Estimated by a model fitted to DFT

| crystal | theory | remark | separation work [J/m2] |
|---|---|---|---|
| YMg (100) on a KMgF3 (110) substrate | surrogate r2SCAN+rVV10 | this method failed a lab check: work of separation | 1.04 |